| Formula | Symmetry | Method | Electron effective mass m<sub>n</sub>* (density of states) [m₀] |
|---|---|---|---|
| monoclinic C<sub>8</sub>Br<sub>4</sub>N<sub>4</sub>O<sub>2</sub>Pb | C2/m, monoclinic | ML-r²SCAN+rVV10 | 5.0 |
| K6Al2Sb3ClO13 | P-1 | ML-r²SCAN+rVV10 | 0.56 |
| monoclinic Ni<sub>3</sub>GeO<sub>5</sub> | P2<sub>1</sub>/c, monoclinic | ML-r²SCAN+U | 0.38 |
| triclinic K<sub>6</sub>Ac<sub>3</sub>Y<sub>2</sub>InO<sub>12</sub> | P1, triclinic | ML-r²SCAN | 0.45 |
| monoclinic BaLa<sub>3</sub>NiRhO<sub>8</sub> | Pm, monoclinic | ML-r²SCAN+U | 5.5 |
| GeSiOsO | Pmc21 | ML-r²SCAN | 1.14 |
| monoclinic PbSn<sub>2</sub>Cl<sub>6</sub> | C2/m, monoclinic | ML-r²SCAN+rVV10 | 1.01 |
| cubic Fr<sub>2</sub>TiCl<sub>6</sub> | Fm-3m, cubic | ML-r²SCAN+rVV10 | 11.0 |
| orthorhombic CsNdMgTe<sub>3</sub> | Cmcm, orthorhombic | ML-r²SCAN | 0.95 |
| K2UAs2S6 | C2/m | ML-r²SCAN+rVV10 | 14.2 |
| monoclinic Na<sub>2</sub>Mn<sub>2</sub>CdS<sub>6</sub> | C2/m, monoclinic | ML-r²SCAN | 3.2 |
| monoclinic LiHg(SCN)<sub>3</sub> | P2<sub>1</sub>/m, monoclinic | ML-r²SCAN | 2.05 |